Estimates, from a fitted model

# ML-estimated total thermal conductivity [W/m·K]; ML-estimated modulus of rigidity [GPa]; ML-estimated heat of formation [eV/atom]; ML-estimated linear thermal expansion coefficient [10⁻⁶/K]; ML-estimated Debye temperature [K]
Sr4NbGaO8 1.48 61 -3.07 11 432
Sc0.93Yb0.07BO3 [R-3c] 15.8 77 -3.36 4.0 668
Te3B2 [Pnma] 6.4 14.3 0.09 15 183
Cu3NbS3.96Se0.04 [P-43m] 3.92 25.4 -0.72 12 290
YbMn2Bi2 2.92 21.9 -0.36 14 172
Al4Se3 2.00 27.7 -0.70 13 316
Yb3Co5O12 6.2 80 -2.25 7.8 463
YbHO2 4.35 55 -2.79 10 400